Surrogate-model predictions

alpha-Al2O3, pair made of Cu at an interstitial site and F at an interstitial site by ML-HSE06 -> complex binding energy (energy cost of separating the pair) for p-type limit, EF = Ev -0.44 eV
4H-SiC, pair made of a Mn atom occupying a C lattice site and a C interstitial by ML-HSE06 -> complex binding energy (energy cost of separating the pair) for Mn_C^{•} + C_i^{×} → (Mn_C–C_i)^{•} 2.31 eV
monoclinic HfO2 (P21/c), pair made of a Re atom occupying a Hf lattice site and H at an interstitial site by ML-predicted HSE06 -> complex binding energy (energy cost of separating the pair) for neutral pair from neutral constituents 1.87 eV
wurtzite ZnO, pair made of an Ag atom occupying a Zn lattice site and a C atom occupying a Zn lattice site by surrogate HSE06 -> complex binding energy (energy cost of separating the pair) for p-type limit, EF = Ev 0.53 eV
wurtzite AlN (P63mc), As on N's site next to Li on Al's site by estimated HSE06 -> complex binding energy (energy cost of separating the pair) for As_N^{×} + Li_Al′′ → (As_N–Li_Al)′′ 0.43 eV
2H-WSe2, pair made of a Ca atom occupying a W lattice site and antisite W on the Se sublattice by ML-HSE06 -> complex binding energy (energy cost of separating the pair) for Ca_W^{×} + W_Se^{×} + h⁺ → (Ca_W–W_Se)^{•} 0.58 eV
InGaZnO4 (P2/m), Be on Ga's site next to Sb on In's site, an ordered alloy by ML-predicted HSE06 -> complex binding energy (energy cost of separating the pair) for Be_Ga′ + Sb_In^{••} → (Be_Ga–Sb_In)^{•} 0.68 eV
argutite (GeO2), pair made of antisite O on the Ge sublattice and Cu at an interstitial site by surrogate HSE06 -> complex binding energy (energy cost of separating the pair) for O_Ge^{×} + Cu_i^{••} → (O_Ge–Cu_i)^{••} 1.64 eV
beta-Si3N4, pair made of a Hf atom occupying a Si lattice site and a Zr atom occupying a Si lattice site by ML-predicted HSE06 -> complex binding energy (energy cost of separating the pair) for Hf_Si^{×} + Zr_Si^{×} → (Hf_Si–Zr_Si)^{×} 0.03 eV
zinc-blende ZnSe, pair made of a Ca atom occupying a Zn lattice site and a Fe atom occupying a Zn lattice site by ML-estimated HSE06 -> complex binding energy (energy cost of separating the pair) for neutral pair from neutral constituents 0.11 eV
Ge-I, pair made of a substitutional P dopant and a Ge interstitial by estimated HSE06 -> complex binding energy (energy cost of separating the pair) for P_Ge^{•} + Ge_i^{×} + e⁻ → (P_Ge–Ge_i)^{×} 0.8 eV
cubic GaAs, pair made of a N atom occupying an As lattice site and a Nb atom occupying a Ga lattice site by ML-predicted HSE06 -> complex binding energy (energy cost of separating the pair) for N_As^{×} + Nb_Ga^{••} → (N_As–Nb_Ga)^{••} -0.09 eV
monoclinic ZrO2 (P21/c), pair made of a P atom occupying a Zr lattice site and an Y atom occupying a Zr lattice site by ML-estimated HSE06 -> complex binding energy (energy cost of separating the pair) for neutral pair from neutral constituents 4.43 eV
zircon-type HfSiO4, pair made of a missing Hf atom and Mn at an interstitial site by estimated HSE06 -> complex binding energy (energy cost of separating the pair) for n-type limit, EF = Ec -0.19 eV
bixbyite In2O3, pair made of an Al atom occupying an In lattice site and a P atom occupying an In lattice site by ML-HSE06 -> complex binding energy (energy cost of separating the pair) for n-type limit, EF = Ec 0.24 eV
tungstenite (WS2) (P63/mmc), pair made of a Cl atom occupying a S lattice site and a Sr atom occupying a W lattice site by ML-estimated HSE06 -> complex binding energy (energy cost of separating the pair) for neutral pair from neutral constituents 2.07 eV
α-quartz SiO2, pair made of a missing O atom and Li at an interstitial site by estimated HSE06 -> complex binding energy (energy cost of separating the pair) for EF = Ev + Eg/2 -0.11 eV
B1 MgO, pair made of an I atom occupying an O lattice site and Fe at an interstitial site by ML-HSE06 -> complex binding energy (energy cost of separating the pair) for n-type limit, EF = Ec 0.66 eV
cubic diamond (C), pair made of a substitutional N dopant and Na at an interstitial site by ML-HSE06 -> complex binding energy (energy cost of separating the pair) for p-type limit, EF = Ev -1.13 eV
cubic BAs, pair made of a W atom occupying a B lattice site and a missing As atom by ML-HSE06 -> complex binding energy (energy cost of separating the pair) for W_B^{•} + V_As^{•} → (W_B–V_As)^{••} 2.45 eV
c-Si, pair made of Fe at an interstitial site and Ni at an interstitial site by ML-estimated HSE06 -> complex binding energy (energy cost of separating the pair) for Fe_i^{•} + Ni_i^{×} → (Fe_i–Ni_i)^{•} 0.18 eV
sphalerite (ZnS), pair made of a Zr atom occupying a Zn lattice site and Mn at an interstitial site by estimated HSE06 -> complex binding energy (energy cost of separating the pair) for Zr_Zn^{×} + Mn_i^{×} → (Zr_Zn–Mn_i)^{×} 0.8 eV
h-BN (P63/mmc), Si on B's site next to Ta on B's site by surrogate HSE06 -> complex binding energy (energy cost of separating the pair) for n-type limit, EF = Ec 0.62 eV
CuAu-I ordered InGaAs2 (P-4m2), N on As's site next to a vacancy of In, an ordered alloy by ML-HSE06 -> complex binding energy (energy cost of separating the pair) for neutral pair from neutral constituents 0.22 eV